A fitted model's guesses for known or invented materials (not first-principles results):

NiAs/Ge(001) interface | ML-r²SCAN with HSE06 band edges (remark: this method failed a lab check) | electron barrier 0.60 eV
NiAs2/Ge(110) interface | ML-r²SCAN with HSE06 band edges (remark: this method failed a lab check) | electron barrier 0.59 eV